Surrogate-model predictions

P-3m1 Zr5Te6(11-20) on Pm-3m Ti3AlC(110)
functional: ML-predicted r2SCAN+rVV10
work of separation: 2.92 J/m²

P63/mmc Ru2B3(10-10) deposited on I-42d CdGeAs2(101)
functional: ML-predicted r2SCAN+rVV10
remark: this method failed a lab check: work of separation
work of separation: 1.77 J/m²

Ti-ended TiB2(0001) with a Nb(110) overlayer
functional: ML-predicted r2SCAN+rVV10
remark: this method has passed no lab check, and failed one on pairs that react
work of separation: 4.91 J/m²

P63/mmc Zn(0001) on R-3m CuRhO2(11-20)
functional: ML-predicted r2SCAN+rVV10
remark: this method failed a lab check: work of separation
work of separation: 2 J/m²